{"compound": "Tb4S3", "space_group": "R-3m", "method": "ML-r²SCAN+rVV10", "negative ratio of transverse to axial strain": 0.28}